ML-r2SCAN predicts that Mg2Ag8Fe (space group C2/m) has a reflectance at 650 nm of 81.0 %.
ML-r2SCAN predicts that Zn4Sm5Ge (space group P4/mmm) has a reflectance at 650 nm of 55.8 %.
ML-r2SCAN gives MgMn2V4 (space group Pmmn) a reflectance at 650 nm of 54.0 %.
ML-r2SCAN gives SnZn2CaSr (space group I4mm) a reflectance at 650 nm of 55.9 %.
ML-r2SCAN predicts that O2PtV2Zn2 (space group C2/m) has a reflectance at 650 nm of 51.2 %.
ML-r2SCAN gives Sb2CSe (space group P6_3/mmc) a reflectance at 650 nm of 46.9 %.
ML-r2SCAN gives WZn (space group P4/nmm) a reflectance at 650 nm of 54.1 %.
ML-r2SCAN gives Bi19In5Cd6Zn4 (space group I4/mmm) a reflectance at 650 nm of 73.3 %.
ML-r2SCAN gives Zr3TiN (space group Cm) a reflectance at 650 nm of 55.9 %.
ML-r2SCAN gives Al22Mn5Zr2Tb4 (space group C2) a reflectance at 650 nm of 56.0 %.
ML-r2SCAN gives Au2CuV (space group P4/mmm) a reflectance at 650 nm of 61.1 %.
ML-r2SCAN gives Au2PdCa2 (space group C2/m) a reflectance at 650 nm of 49.7 %.